Q: What does ML-r2SCAN, quasi-harmonic to first order give for Pd4Al3Si [R3]?
A: The r²SCAN orientation-averaged coefficient of linear thermal expansion at 300 K is 11.4 ppm/°C.